Task: estimate the ML model of the study of adsorption in HSE06+D4 (starting from r2SCAN's structures) result for a (0001) slab of AlY4C3 (space group P6_3/mmc, #194).
Answer: hydrogen adsorption energy E_ads at the HSE06-D4 level -1.40 eV

Q: What does ML-BEEF-vdW, on RPBE's structures give for a (112) slab of ScZnN (space group P4/nmm, #129)?
A: The E_ads(O) from BEEF-vdW is -1.39 eV.

Q: What does an ML model of the study of adsorption in HSE06+D4 (starting from r2SCAN's structures) give for the (100) surface of CdBiSb (space group P21/c)?
A: The E_ads of OH (HSE06+D4) is 0.37 eV.

Task: estimate the ML-r²SCAN result for a (100) slab of Mo23Dy6 (space group Fm-3m, #225).
Answer: r²SCAN ΔE_ads(O) -3.12 eV

Task: estimate the ML-r²SCAN result for a (100) slab of Al2Be5Si (space group I4/mmm, #139).
Answer: adsorption energy of OH calculated with the r²SCAN functional -1.72 eV

Task: estimate the ML model of the study of adsorption in HSE06 (starting from r2SCAN+rVV10's structures) result for a (001) slab of Al2CuFe3 (space group Amm2, #38).
Answer: energy of oxygen adsorption with the Heyd–Scuseria–Ernzerhof (HSE06) functional -0.83 eV

Task: estimate the ML model of the study of adsorption in HSE06+D4 (starting from r2SCAN's structures) result for a (10-10) slab of Al3Cu10 (space group P6_3/m, #176).
Answer: hydrogen adsorption energy E_ads at the HSE06-D4 level -0.44 eV

Task: estimate the ML-BEEF-vdW, on RPBE's structures result for the (001) surface of VCo (space group Cmcm).
Answer: E_ads(H) from BEEF-vdW -0.72 eV

Q: What does ML-RPBE give for the (023) surface of Y3Mg2Pd3 (space group Cmcm)?
A: The RPBE adsorption energy of H is -0.65 eV.

Task: estimate the ML model of the study of adsorption in HSE06+D4 (starting from r2SCAN's structures) result for a (310) slab of Fe2SiN3 (space group Cmc2_1, #36).
Answer: E_ads of OH (HSE06+D4) -0.97 eV

Q: What does ML-r²SCAN give for the (211) surface of SrCaPdPt (space group I4cm)?
A: The adsorption energy of CO calculated with the r²SCAN functional is -1.72 eV.

Task: estimate the ML-RPBE result for the (100) surface of WNBr3 (space group P-1).
Answer: RPBE adsorption energy of H 0.81 eV

Task: estimate the ML model of the study of adsorption in HSE06+D4 (starting from r2SCAN's structures) result for a (001) slab of Ga5PdSc (space group P4/mmm, #123).
Answer: sulfur adsorption energy E_ads at the HSE06-D4 level -1.48 eV

Q: What does ML-r²SCAN give for a (10-2) slab of BiLa2O5 (space group P2_1/c, #14)?
A: The r²SCAN ΔE_ads(H) is -1.40 eV.

Q: What does an ML model of the study of adsorption in HSE06 (starting from r2SCAN's structures) give for a (11-21) slab of AlAuNd (space group P-62m, #189)?
A: The energy of fluorine adsorption with the Heyd–Scuseria–Ernzerhof (HSE06) functional is -2.47 eV.

Task: estimate the ML model of the study of adsorption in HSE06+D4 (starting from r2SCAN+rVV10's structures) result for a (117) slab of IrLa2Ge3 (space group Fmmm, #69).
Answer: E_ads of CO (HSE06+D4) -2.05 eV